## Ag5NbO5 (P-43m)
ML-r2SCANh results
total magnetic moment per atom: 0.000 μB/atom

## cubic Cr₄IrAgSe₈ (#216)
ML-r²SCAN results
vibrational Helmholtz free energy at 1000 K: -395 meV per atom